Output of a DFT surrogate.

We ran ML-HSE06 + spin-orbit coupling on Cd0.75Mg0.25S0.4375Se0.5625/CdS on ZnTe(001) (remark: this method failed a lab check) and found that its band offset VBM(Cd₀.₇₅Mg₀.₂₅S₀.₄₃₇₅Se₀.₅₆₂₅) − VBM(CdS) is 0.10 eV.